Predictions of a model fitted to DFT (not calculations):

* Y2Zn4Pd3Sc [P-4m2, #115]: ML-DFT (r2SCAN) states at the Fermi level 0.61 per eV per atom
* SrAu2 [I41/amd, #141]: ML-DFT (r2SCAN) permittivity at 633 nm (ε2) 13